Surrogate-model predictions

formula & symmetry & case & method & remark & result \\
\hline
h-BN & P63/mmc & Mn on B's site next to Sb on B's site & ML-estimated HSE06 & - & binding energy (positive if they attract) (Mn_B(0) + Sb_B(0) → Mn_B–Sb_B(0)) 1.11 eV \\
diamond-cubic Ge & Fd-3m & Ni on Ge's site next to Si on Ge's site & estimated HSE06 & shallow levels aren't counted & transition level below conduction band (0/-2) 0.34 eV \\
m-HfO2 & - & pair made of a Cu interstitial defect and a F interstitial defect & surrogate HSE06 & - & binding energy (positive if they attract) (Cu_i(+2) + F_i(0) → Cu_i–F_i(+2)) 0.57 eV \\
wurtzite GaN & P63mc & Ge on Ga's site next to interstitial O & estimated HSE06 & - & binding energy (positive if they attract) (Fermi level at the conduction band's bottom) 0.89 eV \\
3C-GaP & - & pair made of Ga-site Ag and P-site Te & surrogate HSE06 & - & binding energy (positive if they attract) (between neutral defects) 2.6 eV \\
cubic BAs & - & pair made of B-site Lu and an As vacancy & estimated HSE06 & shallow levels aren't counted & transition level above valence band (+1/0) 0.59 eV \\
β-Si3N4 & - & pair made of N-site As and N-site I & ML-HSE06 & shallow levels aren't counted & transition level above valence band (+3/+2) 0.26 eV \\
θ-Al2O3 & No. 12 & pair made of Al-site Na and Al-site Nb & ML-predicted HSE06 & shallow levels aren't counted & transition level below conduction band (-1/-2) 1.2 eV \\
HfZrO4 & Pc & Fe on Hf's site next to La on Hf's site, an ordered alloy & ML-HSE06 & - & binding energy (positive if they attract) (Fe_Hf(0) + La_Hf(-1) → Fe_Hf–La_Hf(-1)) 0.4 eV \\
ZrN & Fm-3m & I migration by the vacancy mechanism, rock-salt, on Zr's site, paired with a vacancy of Zr & ML-estimated r2SCAN & - & migration barrier 3.72 eV \\
InP & No. 216 & K interstitial migration, zinc-blende, singly positive & ML-HSE06 & - & migration barrier 1.19 eV \\
bixbyite In2O3 & - & pair made of O-site Se and a H interstitial defect & estimated HSE06 & - & binding energy (positive if they attract) (Se_O(0) + H_i(+1) → Se_O–H_i(+1)) 0.13 eV \\
β-Ga2O3 & No. 12 & pair made of Ga-site Li and a Co interstitial defect & ML-predicted HSE06 & shallow levels aren't counted & transition level below conduction band (+1/0) 2.97 eV \\
zinc-blende GaAs & F-43m & As on Ga's site next to interstitial Mn & estimated HSE06 & shallow levels aren't counted & transition level below conduction band (+1/0) 0.39 eV \\
zinc-blende CdTe & F-43m & S on Te's site next to a vacancy of Cd & ML-estimated HSE06 & - & binding energy (positive if they attract) (S_Te(0) + v_Cd(0) → S_Te–v_Cd(0)) 0.21 eV \\
zinc-blende AlAs & No. 216 & pair made of an As vacancy and an O interstitial defect & surrogate HSE06 & - & binding energy (positive if they attract) (v_As(+1) + O_i(0) → v_As–O_i(+1)) 1.5 eV \\
YOF & R-3m & Cd migration by the vacancy mechanism, rhombohedral, on Y's site, paired with a vacancy of Y, charge -4 & ML-predicted r2SCAN & - & migration barrier 2.8 eV \\
2H-AlN & - & pair made of a C interstitial defect and a Ni interstitial defect & ML-HSE06 & - & binding energy (positive if they attract) (Fermi level at the valence band's top) -3.01 eV \\
NiSi & No. 62 & vacancy-mediated Ca diffusion on the Si sublattice, orthorhombic & ML-r2SCAN & - & migration barrier 1.87 eV \\
zinc-blende ZnS & F-43m & Nb on Zn's site next to interstitial S & estimated HSE06 & shallow levels aren't counted & transition level above valence band (0/-1) 2.77 eV \\
InGaAs2 & No. 115 & Mn interstitial migration, ordered zinc-blende, singly positive & ML-predicted r2SCAN & - & migration barrier 0.45 eV \\
B4 ZnO & - & pair made of Zn-site Mo and a Zn vacancy & ML-HSE06 & shallow levels aren't counted & transition level above valence band (+1/0) 1.48 eV \\
zinc-blende SiGe & No. 216 & pair made of Si-site P and a Li interstitial defect, ordered alloy & ML-estimated HSE06 & shallow levels aren't counted & transition level below conduction band (+2/0) 0.28 eV \\
molybdenite (MoS2) & No. 194 & pair made of Mo-site Nb and a Cl interstitial defect & ML-HSE06 & shallow levels aren't counted & transition level above valence band (0/-1) 1.28 eV \\